Estimated by a model fitted to DFT

compound	space group	case	functional	remark	result
4H-SiC	P63mc	Li on C's site next to Sc on Si's site	ML-DFT-HSE06	-	association energy (> 0 is attractive) for (Li_C–Sc_Si)^{×} from Li_C^{•} + Sc_Si′ 1.59 eV
GaP	F-43m	Hf migration by the interstitial mechanism, zinc-blende, charge 0	surrogate DFT-r2SCAN	-	migration barrier 1.51 eV
h-BN	-	pair made of a fluorine atom occupying a nitrogen lattice site and an oxygen atom occupying a nitrogen lattice site	estimated DFT-HSE06	shallow levels aren't counted	donor level (+1/0) above Ev 3.84 eV
diamond cubic Si	-	pair made of a substitutional gallium dopant and a substitutional palladium dopant	estimated DFT-HSE06	-	association energy (> 0 is attractive) for (Ga_Si–Pd_Si)^{•} from Ga_Si′ + Pd_Si^{••} 1.2 eV
monoclinic HfO2	P21/c	B on Hf's site next to Cd on Hf's site	surrogate DFT-HSE06	-	association energy (> 0 is attractive) for (B_Hf–Cd_Hf)^{•} from B_Hf^{•} + Cd_Hf^{×} 1.43 eV
SiGe	F-43m	C migration by the interstitial mechanism, ordered zinc-blende, charge -2	surrogate DFT-r2SCAN	-	migration barrier 0.77 eV
α-quartz SiO2	-	pair made of an interstitial fluorine atom and an interstitial sodium atom	ML-predicted DFT-HSE06	shallow levels aren't counted	transition level (0/-2) above Ev 7.52 eV
anatase TiO2	I4_1/amd	pair made of an interstitial potassium atom and interstitial titanium	surrogate DFT-HSE06	shallow levels aren't counted	transition level (+4/+3) above Ev 3.23 eV
tetragonal TiSrO3	-	pair made of a magnesium atom occupying a strontium lattice site and a zinc atom occupying a strontium lattice site	ML-DFT-HSE06	-	association energy (> 0 is attractive) for (Mg_Sr–Zn_Sr)′′ from Mg_Sr^{×} + Zn_Sr′′ 0.04 eV
zinc-blende BAs	F-43m	migration of the tantalum interstitial, charge state +2	ML-estimated DFT-r2SCAN	-	migration barrier 2.8 eV
wurtzite GaN	P63mc	Cd on Ga's site next to Nb on Ga's site	ML-predicted DFT-HSE06	-	association energy (> 0 is attractive) for (Cd_Ga–Nb_Ga)^{×} from Cd_Ga′ + Nb_Ga^{•} 0.7 eV
Al	Fm-3m	Ti migration by the vacancy mechanism, fcc, on Al's site, paired with a vacancy of Al	ML-predicted DFT-r2SCAN	-	migration barrier 1.59 eV
β-Si3N4	P6_3/m	pair made of a lanthanum atom occupying a silicon lattice site and a nitrogen vacancy	ML-estimated DFT-HSE06	-	association energy (> 0 is attractive) for neutral pair from neutral constituents 5 eV
c-In2O3	-	pair made of a phosphorus atom occupying an oxygen lattice site and a silicon atom occupying an indium lattice site	surrogate DFT-HSE06	-	association energy (> 0 is attractive) for (P_O–Si_In)^{••} from P_O^{•} + Si_In^{•} 1.2 eV
monoclinic ZnGaInO4	P2/m	pair made of an iodine atom occupying an oxygen lattice site and a gallium vacancy, ordered mixed crystal	ML-predicted DFT-HSE06	-	association energy (> 0 is attractive) for (I_O–V_Ga)′′ from I_O^{•} + V_Ga′′′ 2.78 eV
zinc-blende GaAs	F-43m	C on As's site next to Mo on Ga's site	estimated DFT-HSE06	-	association energy (> 0 is attractive) for neutral pair from neutral constituents 1.21 eV